# Properties predicted by machine learning for real and hypothetical materials

Task: estimate the ML-hybrid DFT (HSE06) result for Rb2ZnS2 in Ibam.
Answer: predicted band gap 3.73 eV

Task: estimate the ML-hybrid DFT (HSE06) result for Cr2(SO3)(SO4) in P-1.
Answer: predicted band gap 3.43 eV